Surrogate-model predictions

Ga on Si's site next to I on Si's site in zinc-blende SiGe (F-43m) (an ordered alloy) was studied in ML-estimated HSE06 (remark: shallow levels aren't counted), where its energy of the +2/0 transition above the valence band top equals 0.52 eV.

Within ML-HSE06, rhenium in place of one indium atom paired with sulfur substituting for oxygen in cubic In2O3 (remark: shallow levels aren't counted) is found to have a transition level above valence band (+6/+4) of 0.57 eV.

Within surrogate HSE06, the 1NN complex of a single Co interstitial with the V_Ga defect in zinc-blende GaAs (F-43m) (remark: shallow levels aren't counted) is found to have a position of the 0/-1 level above the VBM of 0.17 eV.

Within estimated HSE06, an extra Cu atom between lattice sites in the first coordination shell of an extra Mn atom between lattice sites in wurtzite GaN (remark: shallow levels aren't counted) is found to have a E(+3/+2) − E_VBM of 1.01 eV.

Within estimated HSE06, the nearest-neighbour configuration of a single Ce vacancy and substitutional F on the O site in ceria (CeO2) (Fm-3m) (remark: shallow levels aren't counted) is found to have a -1/-3 ionization level above the VBM of 1.43 eV.

Within estimated HSE06, one Mn atom in an interstitial position paired with Mn at an interstitial site at nearest-neighbour distance in c-Si (remark: shallow levels aren't counted) is found to have a location of ε(+2/+1) above the valence band edge of 0.69 eV.

A single Cl atom replacing O next to an extra Mn atom between lattice sites in β-Ga2O3 was studied in ML-HSE06 (remark: shallow levels aren't counted), where its transition level above valence band (+2/+1) equals 3.13 eV.

Within ML-HSE06, Al on Zr's site next to a vacancy of Zr in HfZrO4 (Pc) (an ordered alloy) (remark: shallow levels aren't counted) is found to have a position of the -1/-3 level above the VBM of 1.84 eV.

The nearest-neighbour pair of one Ti atom in place of a host In atom and P on the In sublattice in zinc-blende InP was studied in estimated HSE06 (remark: shallow levels aren't counted), where its +2/+1 charge-state transition energy above the VBM equals 0.72 eV.

Sb on Ge's site next to Y on Ge's site in hexagonal GeO2 was studied in ML-estimated HSE06 (remark: shallow levels aren't counted), where its 0/-1 ionization level above the VBM equals 5.32 eV.

The 1NN complex of Na substituting for Hf with Ca at a site normally held by Hf in monoclinic HfO2 was studied in ML-HSE06 (remark: shallow levels aren't counted), where its transition level above valence band (-3/-5) equals 2.47 eV.

An extra H atom between lattice sites and Cu substituting for Mg on neighbouring sites in MgO (Fm-3m) was studied in estimated HSE06 (remark: shallow levels aren't counted), where its E(+1/0) − E_VBM equals 2.69 eV.

Substitutional silver on the lanthanum sublattice paired with substitutional tungsten on the lanthanum sublattice in rhombohedral LaAlO3 (R-3c) was studied in ML-estimated HSE06 (remark: shallow levels aren't counted), where its thermodynamic -1/-2 level above the valence band equals 4.32 eV.

Interstitial Cr next to interstitial Fe in zinc-blende ZnS (F-43m) was studied in surrogate HSE06 (remark: shallow levels aren't counted), where its E(+1/0) − E_VBM equals 2.24 eV.

Al on B's site next to Se on N's site in h-BN (P63/mmc) was studied in ML-HSE06 (remark: shallow levels aren't counted), where its transition level above valence band (+1/0) equals 3.57 eV.

Within estimated HSE06, the Ag_Si-Hf_Si complex in quartz (SiO2) (P3221) (remark: shallow levels aren't counted) is found to have a +1/0 level, VBM-referenced of 0.66 eV.